Estimates for ideal, clean interfaces

Compound, Functional, Remark, Work of separation [J/m²]
Fm-3m La(111) on Immm Na2PtO2(001), ML-estimated r2SCAN+rVV10, this method failed a lab check: work of separation, 1.23
HgF₂(111) deposited on hexagonal CdSe(11-20), ML-estimated r2SCAN+rVV10, -, 0.84
P213 RhSi(110) on R-3 CaSnO3(10-14), ML-estimated r2SCAN+rVV10, this method failed a lab check: work of separation, 1.64
P6/mmm BaAg5(0001) on P63/mmc Cr2AlC(0001), ML-estimated r2SCAN+rVV10, -, 3
RhSi(110) deposited on Ti₂AlC(0001), ML-estimated r2SCAN+rVV10, -, 4.23
CuSe₂(101) deposited on NbAs(001), ML-estimated r2SCAN+rVV10, -, 3.67
C2/c Pd5B2(100) on I4/m Ti5Te4(110), ML-estimated r2SCAN+rVV10, -, 1.79
Pm-3m YMg(100) on F-43m SiGe(110), ML-estimated r2SCAN+rVV10, this method failed a lab check: work of separation, 2.89
Cu₃NbS₄(110) deposited on CaZrO₃(100), ML-estimated r2SCAN+rVV10, -, 1.01
Fm-3m Yb(111) on P-6m2 MoP(0001), ML-estimated r2SCAN+rVV10, -, 3.01
ZrTe(10-11) deposited on YB₁₂(110), ML-estimated r2SCAN+rVV10, -, 3.33
YGa₂(0001) deposited on W₂C(101), ML-estimated r2SCAN+rVV10, -, 3.53
Ba₃In₂O₆(001) deposited on BaNb₂O₆(010), ML-estimated r2SCAN+rVV10, -, 0.52
Cr(110) deposited on Cu(100), ML-estimated r2SCAN+rVV10, -, 3.93
LaTe(100) deposited on CdF₂(111), ML-estimated r2SCAN+rVV10, this method failed a lab check: work of separation, 1.05
YRh₂(100) deposited on CaI₂(0001), ML-estimated r2SCAN+rVV10, this method failed a lab check: work of separation, 0.55
Cr₃C(010) deposited on TiB₂(0001), ML-estimated r2SCAN+rVV10, -, 6.82
Pt₂Ge₃(100) deposited on Co₂FeGa(111), ML-estimated r2SCAN+rVV10, -, 4.17
CuAl₂(110) deposited on W₅Si₃(110), ML-estimated r2SCAN+rVV10, -, 3.45
Fm-3m Ir(111) on Pm-3m TiRu(100), ML-estimated r2SCAN+rVV10, -, 5.85
PbZrO₃(011) deposited on ZnAs(001), ML-estimated r2SCAN+rVV10, -, 0.74
TmMg(100) deposited on ZrN(100), ML-estimated r2SCAN+rVV10, -, 2.19
P6/mmm LaZn5(0001) on P63/mcm Nb5N6(0001), ML-estimated r2SCAN+rVV10, -, 2.71
ScSi(010) deposited on YAg(110), ML-estimated r2SCAN+rVV10, -, 1.94